Estimates, from a fitted model

For each compound: ML-estimated ΔH_f [eV/atom]; ML-estimated bulk modulus K [GPa]; ML-estimated Debye temperature [K]; ML-estimated total thermal conductivity [W/(cm K)]
TmNi3Pd9 | -0.24, 170, 293, 0.456
Ca$_{5}$Ga$_{2}$O$_{8}$ | -2.98, 110, 490, 0.0432
Cs$_{9}$MnTl$_{3}$F$_{20}$ | -2.63, 26, 163, 0.0076
NaCeCs$_{2}$Br$_{6}$ | -2.16, 16, 140, 0.0058
Tl$_{7}$Hg$_{2}$I$_{6}$Cl$_{5}$ | -0.74, 18, 99.1, 0.00227
Nb$_{3}$SbF$_{20}$ | -2.94, 12, 226, 0.0121
BiN$_{3}$ | 0.71, 41, 238, 0.0402
CaMgBaF$_{6}$ | -4.09, 63, 380, 0.0186
Y$_{3}$Ga$_{4}$ | -0.72, 76, 332, 0.100
titanium(IV) sulfite | -1.90, 23, 322, 0.0268
KNdH4 | -0.52, 28, 308, 0.0314
Ce$_{3}$La$_{0.1}$In$_{0.9}$N$_{0.92}$ | -0.94, 66, 225, 0.0297
BaMgTa$_{2}$O$_{7}$ | -3.21, 120, 402, 0.0161
W3Al [Pm-3n] | -0.09, 270, 429, 0.327
Co2S3O8 | -1.34, 38, 354, 0.0269
samarium oxyfluoride | -4.18, 130, 395, 0.0487
GeSn$_{2}$ | 0.01, 54, 241, 0.081
Na$_{2}$TiO$_{3}$ | -2.68, 65, 469, 0.0285
Tl$_{3}$CrF$_{6}$ | -2.28, 33, 170, 0.0063
P$_{0.038}$Ge$_{0.912}$Se | -0.27, 32, 213, 0.0137
Zn2C | 0.15, 140, 506, 0.136
Ag$_{5}$(TaO$_{4}$)S [P4/nmm] | -1.07, 74, 213, 0.0055
HGaMo$_{3}$O$_{8}$ | -1.94, 170, 504, 0.0417
Na$_{2}$B$_{2}$S$_{7}$ | -0.68, 20, 260, 0.0195